Calculated results with some random noise added

* monoclinic hafnia in P2₁/c, Mg_Hf-Hᵢ pair: approximate HSE06 (remark: the host may rearrange around Mg_Hf–H_i(+1)) association energy (isolated defects minus complex) for Mg_Hf× + Hᵢ• ⇌ (Mg_Hf–Hᵢ)• 0.29 eV
* 4H-silicon carbide in P6₃mc, S_C-Cᵢ pair: approximate HSE06 (remark: S_C–C_i(+2) is lower with its parts further apart) association energy (isolated defects minus complex) for S_C•• + Cᵢ× ⇌ (S_C–Cᵢ)•• -0.34 eV